Approximate values from a learned model for real and hypothetical materials (not first-principles results)

LiP₂ (P2₁/c) | ML-G0W0 with spin-orbit coupling | predicted bandgap 2.0 eV
corundum-type Mg₄Nb₂O₉ | ML-G0W0 with spin-orbit coupling | predicted bandgap 6.1 eV
Be₂CdS₃ (Fdd2) | ML-HSE06 hybrid DFT | predicted bandgap 4.0 eV
LaCu3ReO8 (Cm) | ML-HSE06 hybrid DFT | predicted bandgap 2.5 eV
Y2SiS (I41/amd) | ML-HSE06 hybrid DFT | predicted bandgap 0.0 eV
BaCsGaS₄Sn (P2₁/c) | ML-HSE06 hybrid DFT | predicted bandgap 3.1 eV
N₈P₄PbSn (Pc) | ML-HSE06 hybrid DFT | predicted bandgap 3.8 eV
BLi₃O₃ (P6₃/mmc) | ML-HSE06 hybrid DFT | predicted bandgap 6.3 eV
CoCuGaV (F4̄3m) | ML-GW (G0W0 from r2SCAN) | predicted bandgap 0.1 eV
Mg₂SeTe (R3m) | ML-HSE06+D3 | predicted bandgap 2.7 eV
C₃Ca₃K₂O₁₀ (C2/c) | ML-HSE06 hybrid DFT | predicted bandgap 6.6 eV
Bi₄Ge₃S₆Se₆ (R3c) | ML-HSE06 hybrid DFT | predicted bandgap 2.0 eV
AgFU (C2) | ML-HSE06 hybrid DFT | predicted bandgap 0.0 eV
Li₈O₆Zr (R3̄) | ML-HSE06 hybrid DFT | predicted bandgap 6.4 eV
Ra₃S₇Ti₂ (I4/mmm) | ML-HSE06 hybrid DFT | predicted bandgap 0.7 eV
Li₈Nb₇O₂₄Sb (R3) | ML-GW (G0W0 from r2SCAN) | predicted bandgap 5.4 eV
Be23ZnSb4Ge4N8 (Pmm2) | ML-HSE06 hybrid DFT | predicted bandgap 0.3 eV
SSc₂Si (P3₁21) | ML-HSE06 hybrid DFT | predicted bandgap 0.0 eV
BeO₄Sr₃ (Pnma) | ML-HSE06 hybrid DFT | predicted bandgap 5.2 eV
AsB₃CoNbO₁₀ (P1) | ML-HSE06 hybrid DFT | predicted bandgap 3.7 eV
As₃CaNa₁₀Sb (C2) | ML-G0W0 with spin-orbit coupling | predicted bandgap 1.3 eV
Al₄CIn₂N₆Zr (P3m1) | ML-DD-r2SCANH with spin-orbit coupling | predicted bandgap 2.7 eV
C₂H₆PONZnCl₂ (P1̄) | ML-HSE06 hybrid DFT | predicted bandgap 6.2 eV
Na₂Te₃Ti (C2/m) | ML-DD-r2SCANH with spin-orbit coupling | predicted bandgap 0.9 eV